Estimated by a model fitted to DFT

| Crystal | Symmetry | Case | Theory | Eb (neutral pair from neutral constituents, energy released on pairing) [eV] |
|---|---|---|---|---|
| monoclinic HfO2 | P21/c | La on Hf's site next to interstitial Ni | ML-predicted HSE06 | 3.11 |